Machine-learning estimates, not calculations

- Cmcm Hf3AlN(021) on I4/mmm TiH2(101): estimated r2SCAN+rVV10 ideal work of separation 2.96 J m⁻²
- orthorhombic nickel monosilicide (011) on hexagonal carbon (0001): estimated r2SCAN+rVV10 ideal work of separation 0.35 J m⁻²
- tetragonal tungsten disilicide (001) on rhombohedral silver indium oxide (01-12): estimated r2SCAN+rVV10 (remark: this method failed a lab check: work of separation) ideal work of separation 2.29 J m⁻²
- hexagonal Pt₂B (0001) on cubic Cu₃Au (100): estimated r2SCAN+rVV10 ideal work of separation 4.2 J m⁻²
- bcc tungsten (100) on hexagonal aluminum nitride (0001)A: estimated r2SCAN+rVV10 (remark: this method failed a lab check: work of separation) ideal work of separation 4.04 J m⁻²
- Pm-3m Cu3Au(110) on Fm-3m Rh(111): estimated r2SCAN+rVV10 ideal work of separation 3.54 J m⁻²
- C15 LuIr₂ (111) on rhombohedral titanium(III) oxide (0001): estimated r2SCAN+rVV10 ideal work of separation 3.72 J m⁻²
- tetragonal titanium trialuminide (101) on trigonal silver subfluoride (10-10): estimated r2SCAN+rVV10 ideal work of separation 2.99 J m⁻²
- fcc copper (111) on orthorhombic vanadium monoboride (111): estimated r2SCAN+rVV10 ideal work of separation 3.58 J m⁻²
- tetragonal Mo₅Ge₃ (101) on rhombohedral rhodium trifluoride (01-12): estimated r2SCAN+rVV10 (remark: this method failed a lab check: work of separation) ideal work of separation 2.86 J m⁻²
- monoclinic Ni₃Sn₄ (20-1) on hexagonal Ti₂AlC (0001): estimated r2SCAN+rVV10 ideal work of separation 3.69 J m⁻²
- CuPd(110) on LiNbO3(11−20) (lithium niobate structure): estimated r2SCAN+rVV10 (remark: this method failed a lab check: a work of adhesion's change between two substrates) ideal work of separation 0.94 J m⁻²
- orthorhombic strontium hydride (100) on cubic rubidium hexachloroplatinate (111): estimated r2SCAN+rVV10 ideal work of separation 0.55 J m⁻²
- cubic silicon (100) on orthorhombic AlO₂H (100): estimated r2SCAN+rVV10 ideal work of separation 0.71 J m⁻²
- Pb(001) on CaZrO3(001) (orthorhombic perovskite structure): estimated r2SCAN+rVV10 (remark: this method failed a lab check: a work of adhesion's change between two substrates) ideal work of separation 0.45 J m⁻²
- tetragonal bismuth oxyfluoride (001) on cubic barium selenide (100): estimated r2SCAN+rVV10 ideal work of separation 0.45 J m⁻²
- P63/mmc Hf(10-11) on I4/mmm Gd2BiO2(101): estimated r2SCAN+rVV10 ideal work of separation 2.77 J m⁻²
- Co2Si-structured dinickel silicide (100)–nickel (001) interface: estimated r2SCAN+rVV10 (remark: this method has passed no lab check, and failed one on pairs that react) ideal work of separation 4.35 J m⁻²
- I4/mmm SrGa4(112) on P-31c Ti3O(0001): estimated r2SCAN+rVV10 ideal work of separation 2.76 J m⁻²
- rhombohedral gallium oxide (0001) on rhombohedral zinc metatitanate (0001): estimated r2SCAN+rVV10 ideal work of separation 2.32 J m⁻²
- hexagonal cobalt (0001) on α-MoB (001): estimated r2SCAN+rVV10 ideal work of separation 5.38 J m⁻²
- hexagonal Ti₂AlC (0001) on hexagonal tantalum diboride (10-11): estimated r2SCAN+rVV10 ideal work of separation 4.62 J m⁻²
- hexagonal vanadium aluminum carbide (0001) on trigonal SrGeTeO₆ (0001): estimated r2SCAN+rVV10 (remark: this method failed a lab check: work of separation) ideal work of separation 0.54 J m⁻²
- Cmce Ga(111) on P6/mmm HfB2(11-20): estimated r2SCAN+rVV10 ideal work of separation 3.01 J m⁻²
- Ti(0001) on W-ended W2B(001) (CuAl2 structure): estimated r2SCAN+rVV10 (remark: this method has passed no lab check, and failed one on pairs that react) ideal work of separation 5.64 J m⁻²
- fcc aluminum (100) on perovskite Ti₃AlC (111): estimated r2SCAN+rVV10 ideal work of separation 3.26 J m⁻²
- cubic ScPdSb (110) on hexagonal chromium disilicide (10-10): estimated r2SCAN+rVV10 ideal work of separation 3.03 J m⁻²
- P63/mmc Mg(10-10) on Pbcn W2C(101): estimated r2SCAN+rVV10 ideal work of separation 2.94 J m⁻²
- pyrochlore bismuth iridate (100) on rock-salt thulium nitride (100): estimated r2SCAN+rVV10 (remark: this method failed a lab check: work of separation) ideal work of separation 1.47 J m⁻²
- rhombohedral lithium cobalt oxide (10-14) on orthorhombic ScAlN₂ (100) [wurtzite (11-20)]: estimated r2SCAN+rVV10 ideal work of separation 1.57 J m⁻²
- Fm-3m TiC(100) on P4/nmm Ba2OTe(001): estimated r2SCAN+rVV10 (remark: this method failed a lab check: work of separation) ideal work of separation 0.51 J m⁻²
- fluorite-structured strontium fluoride (111)–iridium (111) interface: estimated r2SCAN+rVV10 (remark: this method failed a lab check: a work of adhesion's change between two substrates) ideal work of separation 0.56 J m⁻²